# Neural-network predictions for materials that may not exist (not calculations)

Calculations on a (100)-oriented FeNiB2 surface (No. 109) with ML-DFT-r2SCAN yield an E_vac − E_F of 5.00 eV.
Calculations on SrSc6AlZn19 (Cmcm) with ML-DFT-r2SCAN yield a resistivity ρ at 300 K of 52 μΩ-cm.
Calculations on a-Ge0.5Nb0.5O1.37N0.59/InGaAs2 with ML-r2SCAN with hybrid band edges (remark: a learned potential made the glass; this method failed a lab check) yield a ΔE_c (Ge0.5Nb0.5O1.37N0.59 minus InGaAs2) of 1.39 eV.
With ML-DFT-r2SCAN, we obtain for the (100) surface of VGa3B2O9 (C2/c) an ionization potential (IP) of 5.45 eV.
With an ML model of a calculation of effective masses (r2SCAN on HSE06's structure, without spin-orbit coupling), we obtain for Li2RaPO3N (No. 31) a ⟨m_h*⟩ of 2.42 m₀.
Calculations on YHfB3Bi (P-3m1) with ML-DFT-r2SCAN yield a shear modulus of elasticity of 51 GPa.
Calculations on a (311)-oriented ScTiN2 surface (No. 227) with an ML model of the study of adsorption in HSE06 (starting from r2SCAN's structures) yield an E_ads of OH (HSE06) of -1.83 eV.
Calculations on In dissolved in Au at 400 K with ML-DFT-r2SCAN yield a grain-boundary segregation free energy ΔG_seg of -0.28 eV.
Calculations on the K–At antisite pair in KAtO3 (No. 160) (charge: 0) with ML-DFT-r2SCAN yield an energy cost of swapping two nearby atoms of 2.80 eV.
With ML-DFT-PBEsol, we obtain for a (021)-oriented Ca2La3In2 surface (No. 63) an E_vac − E_F of 2.90 eV.
Calculations on a VNi3 contact on InGaAs2(110) with ML-r2SCAN with HSE06 band edges (remark: this method failed a lab check) yield an n-type Schottky barrier of -0.14 eV.
Calculations on monolayer arsenene on Pb(111) with ML-r2SCAN+rVV10 with HSE06 band edges (remark: this method failed a lab check) yield an n-type Schottky barrier of 0.59 eV.